Machine-learning estimates, not calculations

trigonal SnS2(0001) deposited on rhombohedral RbTbSe2(0001) by ML-predicted r²SCAN+rVV10 → ideal work of separation (W_sep) 0.34 J/m^2